Surrogate-model predictions for possibly hypothetical materials (not simulated directly):

Compound  Space group  Method  Remark  Result
C2H7N4O5PBe  P21/c  ML-r²SCAN+rVV10  -  distance to the next conduction band 0.00 eV
film of Ru (0001) on CaF2 (111) (fluorite structure)  -  ML-r²SCAN+rVV10  this method failed a lab check  work of adhesion (at most twice the metal's surface energy) 0.55 J/m²